Estimates for ideal, clean interfaces

strontium nitride bromide (10-14) (R-3m)/cesium germanium iodide (11-20) (R3m) junction by ML-predicted r2SCAN+rVV10 → work of separation (WoS) 0.27 J/m^2
nickel antimonide (10-11) (P63/mmc)/copper gallium oxide (01-12) (R-3m) junction by ML-predicted r2SCAN+rVV10 (remark: this method failed a lab check: work of separation) → work of separation (WoS) 1.18 J/m^2